Surrogate-model predictions for real and hypothetical materials (not calculations).

With ML-HSE06 on a learned potential's paths, we obtain for S migration by the vacancy mechanism in Zn3Cd3Se4S2 (space group Cmc21) (charge: -2, path: the easiest) a migration barrier of 1.48 eV.
With ML-HSE06 on a learned potential's paths, we obtain for O migration by the vacancy mechanism in La3GdO6 (space group Ia-3) (charge: -2, path: the easiest) a migration barrier of 0.71 eV.